Fm-3m Au(111) on Pnma SrCaSn(100); ML-r²SCAN+rVV10 with HSE06 band edges (remark: this method failed a lab check); n-type SBH 0.53 eV
P63/mmc Ru(10-11) on I-42d ZnGeP2(101); ML-r²SCAN+rVV10 with HSE06 band edges (remark: this method failed a lab check); n-type SBH 1.17 eV
monoclinic molybdenum dioxide (10-1) on top of tin dioxide (101); ML-r²SCAN+rVV10 with HSE06 band edges (remark: this method failed a lab check); n-type SBH 0.02 eV
titanium nitride (100) on top of Ba2Bi2O5(100); ML-r²SCAN+rVV10 with HSE06 band edges (remark: this method failed a lab check); n-type SBH 0.11 eV
indium(101) on top of manganese(II) oxide (100); ML-r²SCAN+rVV10 with HSE06 band edges (remark: this method failed a lab check); n-type SBH 1.25 eV
SrAg5(0001) on top of magnesium antimonate (001); ML-r²SCAN+rVV10 with HSE06 band edges (remark: this method failed a lab check); n-type SBH 0.40 eV
tin(101) on top of cubic zinc sulfide (110); ML-r²SCAN+rVV10 with HSE06 band edges (remark: this method failed a lab check); n-type SBH 1.60 eV
Co2MnGe(110) on top of aluminum antimonide (110); ML-r²SCAN+rVV10 with HSE06 band edges (remark: this method failed a lab check); n-type SBH 0.73 eV
technetium(0001) on top of Ag2BaSnSe4(001), coincidence cell 4; ML-r²SCAN+rVV10 with HSE06 band edges (remark: this method failed a lab check); n-type SBH 0.78 eV
V2B3(010) on top of barium antimonate (11-20); ML-r²SCAN+rVV10 with HSE06 band edges (remark: this method failed a lab check); n-type SBH 0.66 eV
Yb3Si5(10-10) on top of aluminum phosphide (110); ML-r²SCAN+rVV10 with HSE06 band edges (remark: this method failed a lab check); n-type SBH 0.70 eV
P63mc MoN(10-10) on Pnma CaSc2O4(001); ML-r²SCAN+rVV10 with HSE06 band edges (remark: this method failed a lab check); n-type SBH 1.50 eV